These calculated values have been blurred a little, so none is exact.

System: monolayer PtTeS stacked on monolayer SnS2; functional: approximate r2SCAN+rVV10 with HSE06 band edges; conduction band offset of PtTeS with respect to SnS2: -0.41 eV.
Density functional theory with approximate r2SCAN+rVV10 with HSE06 band edges puts the conduction band offset of WTeS with respect to MgPSe3 for WTeS on MgPSe3 at -0.79 eV.
The approximate r2SCAN+rVV10 with HSE06 band edges prediction for the conduction band offset of LaOCl with respect to WSTe of monolayer LaOCl stacked on monolayer WSTe is 0.8 eV.
For monolayer PtSTe stacked on monolayer HfSe2, we find the approximate r2SCAN+rVV10 with HSE06 band edges conduction band offset of PtSTe with respect to HfSe2 to be about 1.0 eV.
In approximate r2SCAN+rVV10 with HSE06 band edges, the conduction band offset of SnS with respect to PbBi2Te4 associated with monolayer SnS stacked on monolayer PbBi2Te4 is 2.04 eV.
For monolayer PbBi2Te4 stacked on monolayer WSi2N4, the approximate r2SCAN+rVV10 with HSE06 band edges conduction band offset of PbBi2Te4 with respect to WSi2N4 is about -1.85 eV.
